Surrogate-model predictions

At the ML-r2SCAN+rVV10 level, a film of cubic YPd$_{3}$(110) on tetragonal Zr$_{3}$Te(110) shows an ideal work of separation of 4.49 J/m^2.
According to ML-r2SCAN+rVV10, a film of cubic ZrRu(110) on rhombohedral Ti$_{2}$O$_{3}$(11$\bar{2}$0) has an ideal work of separation of 3.07 J/m^2.